ML-HSE06 hybrid DFT predicts that Sr3Zn9Mo4O24 (space group P2) has an estimated band gap of 3.6 eV.

ML-r2SCAN meta-GGA predicts that a dilute Al solute in cubic tungsten (space group Pm$\bar{3}$n) has a heat of solution from its element of 0.0 eV.

ML-r2SCAN+U, with HSE06's ε∞ predicts that orthorhombic Gd$_{3}$ScO$_{6}$ (space group Cmc2$_{1}$) has a static dielectric constant of 16.

ML-HSE06+SOC gives AlAs0.5625Sb0.4375/In0.5Al0.5As on GaSb(001) (remark: this method failed a lab check) a hole barrier from the first layer into the second of 0.1 eV.